Estimates for ideal, clean interfaces

crystal  functional  remark  result
Rh(001) on Sn-ended SrSnO3(010) (orthorhombic perovskite structure)  surrogate r²SCAN+rVV10  this method failed a lab check: a work of adhesion's change between two substrates  interface separation energy 2.32 J m-2
Pm-3m TiRu(111) covered by P4/mmm NbIr(101)  surrogate r²SCAN+rVV10  -  work of separation per unit area 4.38 J m-2
I-42d ZnSiAs2(110) covered by F-43m GaP(110)  surrogate r²SCAN+rVV10  -  work of separation per unit area 1.94 J m-2
P6/mmm YB2(11-20) on Pm-3m Sc3InN(110)  surrogate r²SCAN+rVV10  -  work of separation per unit area 2.46 J m-2